Estimated by a model fitted to DFT

Formula; Functional; Remark; Result
CoSi2(110) on a TaIr3(110) substrate; estimated r2SCAN+rVV10; -; interface separation energy 5.13 J/m^2
YGe(111) on a LuS(100) substrate; estimated r2SCAN+rVV10; -; interface separation energy 1.13 J/m^2
Fm-3m NiSi2(110) on Pm-3m Rb3AuO(110); estimated r2SCAN+rVV10; this method failed a lab check: work of separation; interface separation energy 0.56 J/m^2
Ta2N(10-10) on an In(001) substrate; estimated r2SCAN+rVV10; -; interface separation energy 2.32 J/m^2
Fm-3m ScB12(100) on P63/mmc Ta2GaC(0001); estimated r2SCAN+rVV10; -; interface separation energy 4.92 J/m^2
Pt3Sn(111)/Ti-terminated CaTiO3(010); estimated r2SCAN+rVV10; this method failed a lab check: a work of adhesion's change between two substrates; work of interfacial separation per unit area 1.27 J/m^2
PtCoO2(0001) on a SeO2(100) substrate; estimated r2SCAN+rVV10; this method failed a lab check: work of separation; interface separation energy 2.48 J/m^2
AlN(11-20) on a Li3N(10-10) substrate; estimated r2SCAN+rVV10; -; interface separation energy 1.5 J/m^2
Nb6C5(110) on a LuMg(100) substrate; estimated r2SCAN+rVV10; -; interface separation energy 3.55 J/m^2
BaHfN2(001) on a CuGaTe2(110) substrate; estimated r2SCAN+rVV10; -; interface separation energy 0.56 J/m^2
Ag3Sn(021) on a MgPd(110) substrate; estimated r2SCAN+rVV10; -; interface separation energy 1.98 J/m^2
Zr2Ni(101) on an IrSi(101) substrate; estimated r2SCAN+rVV10; -; interface separation energy 4.17 J/m^2
YB2(11-20) on a rhombohedral CuAlO2(01-12) substrate; estimated r2SCAN+rVV10; this method failed a lab check: work of separation; interface separation energy 1.34 J/m^2
Pnma Pd3B(001) on P63/mmc Nb4AlC3(0001); estimated r2SCAN+rVV10; -; interface separation energy 4.1 J/m^2
Ag2O(100) on a CdBr2(0001) substrate; estimated r2SCAN+rVV10; -; interface separation energy 0.43 J/m^2
Na(110) on a LuNbO4(010) substrate; estimated r2SCAN+rVV10; this method failed a lab check: work of separation; interface separation energy 0.67 J/m^2
Fe(100) on a ZrTe3(001) substrate; estimated r2SCAN+rVV10; -; interface separation energy 1.9 J/m^2
RuO2(100) on a PrAlO3(11-20) substrate; estimated r2SCAN+rVV10; this method failed a lab check: work of separation; interface separation energy 2.76 J/m^2
V3B4(110) on a Ca4Sb2O(001) substrate; estimated r2SCAN+rVV10; this method failed a lab check: work of separation; interface separation energy 1.33 J/m^2
Fm-3m TiC(100) on Fm-3m Rb2SnCl6(100); estimated r2SCAN+rVV10; this method failed a lab check: work of separation; interface separation energy 0.23 J/m^2
Pm-3n Nb3Pt(110) on Ama2 Sr2GeSe4(010); estimated r2SCAN+rVV10; this method failed a lab check: work of separation; interface separation energy 2.14 J/m^2
Ir(111) on BaF2(110) (fluorite structure); estimated r2SCAN+rVV10; this method failed a lab check: a work of adhesion's change between two substrates; work of interfacial separation per unit area 0.5 J/m^2
HfC(100) on an InGaAs2(112) [zincblende (110)] substrate; estimated r2SCAN+rVV10; this method failed a lab check: work of separation; interface separation energy 1.05 J/m^2
Cr(111) on a Ta2Te3(20-1) substrate; estimated r2SCAN+rVV10; -; interface separation energy 1.48 J/m^2